A fitted model's guesses for known or invented materials (not calculations)

Calculations on Ca5 Ge2 Mg3 N8 in C2/c with ML-r2SCAN yield a hole polaron stabilization energy of 168 meV.
With ML-r2SCAN+rVV10 and r2SCAN, we obtain for MgSi2B2O8 in P-1 a hole polaron stabilization energy of 493 meV.
With ML-r2SCAN, we obtain for Cu1 S3 Sb1 in P2_1/c a hole polaron stabilization energy of 26.1 meV.
With ML-r2SCAN+rVV10 and r2SCAN, we obtain for MgCdHg2Te4 in P-4m2 a hole polaron stabilization energy of 13.5 meV.
With ML-r2SCAN, we obtain for Ag1 Ba1 S1 Sc1 Se2 in Cmcm a hole polaron stabilization energy of 43 meV.
Calculations on O8 Sn3 Sr2 in C2/m with ML-r2SCAN yield a hole polaron stabilization energy of 344 meV.
Calculations on Ca1 O6 Sr1 Zr2 in I4/mmm with ML-r2SCAN yield a hole polaron stabilization energy of 290 meV.
Calculations on Ba3 Ca2 O6 Sr1 in C2/m with ML-r2SCAN+rVV10 and r2SCAN yield a hole polaron stabilization energy of 252 meV.
Calculations on Ca1 Cu1 Se3 Y1 in Cmcm with ML-r2SCAN+rVV10 and r2SCAN yield a hole polaron stabilization energy of 43 meV.
Calculations on Zn2Se2S6 in R-3 with ML-r2SCAN+rVV10 and r2SCAN yield a hole polaron stabilization energy of 41 meV.
Calculations on O4 Sc1 Ta1 in I4_1/amd with ML-r2SCAN yield a hole polaron stabilization energy of 296 meV.
Calculations on Ag1 Al1 Hg1 Te3 in Cm with ML-r2SCAN+rVV10 and r2SCAN yield a hole polaron stabilization energy of 10.7 meV.